Surrogate-model predictions for real and hypothetical materials (not simulated directly)

[ML-r2SCAN] Lu4NiN3 (P4mm): intrinsic resistivity at 300 K = 20.0 micro-ohm cm
[ML-r2SCAN] CaPtZnAl3 (P-6m2): intrinsic resistivity at 300 K = 15.1 micro-ohm cm